Estimates for ideal, clean interfaces

ZrB12 (111)/Tm (0001) by estimated r2SCAN+rVV10 => ideal work of separation 4.84 J m⁻²
P63/mmc Mg(10-11) on Pnma Ca2Si(001) by estimated r2SCAN+rVV10 (remark: this method failed a lab check: work of separation) => ideal work of separation 1.08 J m⁻²